Output of a DFT surrogate for possibly hypothetical materials

We ran ML-r2SCAN on Au4 La3 (Immm, orthorhombic) and found that its plasma frequency is 3.64 eV.
We ran ML-r2SCAN+rVV10 on Ga1 Ge6 N1 Te7 (Pmn2$_{1}$, orthorhombic) and found that its plasma frequency is 1.95 eV.
When Ce2Ni5Pd2 (R-3m) is calculated with ML-r2SCAN, the plasma frequency is 1.96 eV.
When HgSnPo (Pmmn) is calculated with ML-r2SCAN+rVV10, the plasma frequency is 4.08 eV.
We ran ML-r2SCAN on B12 Cr2 Nb2 Pr1 Zr2 (Cmcm, orthorhombic) and found that its plasma frequency is 2.43 eV.
When Zr4C3H2 (R-3m) is calculated with ML-r2SCAN, the plasma frequency is 3.98 eV.
When N1 Pt1 V2 (R-3m, rhombohedral) is calculated with ML-r2SCAN, the ħω_p (r²SCAN) is 4.94 eV.
When Ba1 In1 Rh4 (P-1, triclinic) is calculated with ML-r2SCAN, the plasma frequency is 2.69 eV.